Within ML-r²SCAN+rVV10, trigonal Sc₂C(0001) on cubic BaSnO₃(110) (remark: this method failed a lab check) is found to have a W_sep of 4.18 J m-2.